# Properties predicted by machine learning for possibly hypothetical materials (not calculations)

Q: What does ML-r2SCAN give for Ni8Sb (I4/mmm)?
A: The elastic constant (C44) is 117 GPa.

Task: estimate the ML-r2SCAN+U result for TlSnHfF7 (Cmcm).
Answer: elastic constant (C44) 17 GPa

Task: estimate the ML-r2SCAN+rVV10 result for Mg39SrBaSb28 (Im-3m).
Answer: elastic constant (C44) 21 GPa

Q: What does ML-r2SCAN give for In12Pd7Ba2 (P-6)?
A: The elastic constant (C44) is 29 GPa.